This document contains no calculations or measurements, only machine-learned estimates of what each named method would give. Some random noise has been added.

We consider one Mo atom in an interstitial position bound to a single C2V defect in germanium, for which the estimated HSE06 interstitial binding energy (relative to the existing neutral cluster and a distant neutral interstitial, positive if bound) is 4.8 eV.
The estimated HSE06 data give the defect-pair binding energy for Nb at an interstitial site and an interstitial Zn atom on neighbouring sites in germanium (remark: all defects neutral) as about 1.2 eV.
With exchange and correlation described by estimated r2SCAN+rVV10, the impurity-modified work of separation for the Ag(111)/rutile-type SnO2(100) junction incorporating O at a coverage of 0.90 ML (remark: this method failed a lab check: a work of adhesion's change between two substrates) is 0.5 J/m2.
We report the estimated r2SCAN+rVV10 film-substrate work of separation (including relaxation, with the impurity remaining on the surface where it is more stable) for Ni(111) deposited over N at a dose of 6.8e14 cm^-2 on zircon-type ZrSiO4(101) (remark: this method failed a lab check: a work of adhesion's change between two substrates) as 1.3 J/m².
Based on estimated HSE06, the defect binding energy (pair and separate parts all uncharged, positive means bound) for the B interstitial and substitutional Be on the Ga site side by side in GaN (P63mc) is estimated at 4.16 eV.
Within estimated r2SCAN+rVV10, the impurity-modified work of separation for Bi(0001)/rock salt-type VC(001) with F at a dose of 2.9e14 cm^-2 between film and substrate (remark: this method has passed no lab check, and failed one on pairs that react) comes to 0.6 J/m2.
Using estimated HSE06, we find that the pairing energy (isolated neutral defects minus neutral pair, positive if bound) for a complex of a substitutional Cl atom and one Mo atom in place of a host Si atom at nearest-neighbour separation in silicon is 2.1 eV.
Here the relaxed film-substrate work of separation for Pd(001)/TiO2(110) (rutile structure) with 2.0e14 atoms/cm² of H between film and substrate (remark: this method failed a lab check: a work of adhesion's change between two substrates) is given by estimated r2SCAN+rVV10 as about 1.1 J/m2.
The table lists the estimated r2SCAN segregation energy (final minus initial energy as the dopant leaves the semiconductor interior for the best interface site) for a single B interstitial at the junction of PdSi and Si(110) (remark: an idealized interface) as -2.9 eV.
Within the estimated r2SCAN approximation, the work of separation (relaxed separated slabs minus the joined interface, per unit area, with the impurity on its preferred side) for the Sb(0001)/wurtzite-type AlN(11-20) stack with O at 1.14 monolayer coverage between the layers (remark: not checked against measurements) takes the value 0.48 J/m2.
Note on the Na-on-Zn substitution and one Li atom in place of a host Zn atom on neighbouring sites in ZnO (P63mc): complex binding energy (sum of the two neutral formation energies minus that of the neutral pair) with estimated HSE06 is 0.21 eV.
The value we adopt for the estimated r2SCAN dopant segregation energy (positive if the dopant prefers the semiconductor interior to every interface site) of a single Au interstitial at the junction of Pt2Ge (Fe2P type) and Ge(111) (remark: an idealized interface) is -1.4 eV.
If estimated r2SCAN is used for a film of Ir(001) on VN(110) (rock salt structure) with Ti at 12.0 atoms per nm² at the interface (remark: not checked against measurements), the resulting relaxed film-substrate work of separation is about 4.41 J/m².
System: a single Hf interstitial at the LaIr2/Si(110) interface (remark: an idealized interface); functional: estimated r2SCAN; segregation energy (energy change on moving the dopant from inside the semiconductor to its most stable interface site): -2.5 eV.
The interstitial-to-cluster binding energy for a dopant-vacancy complex of composition Zn2V in Si after capturing one N atom in an interstitial position (remark: all defects neutral), according to estimated HSE06, is about 4.1 eV.
